Properties predicted by machine learning (not calculations):

Task: estimate the ML-DFT (r2SCAN) result for CaYGa3OSe6 (P2_1).
Answer: modulus of elasticity in tension 64 GPa

Q: What does ML-DFT (PBEsol) give for Hf4Mg4AlGe3 (P-6m2)?
A: The modulus of elasticity in tension is 134 GPa.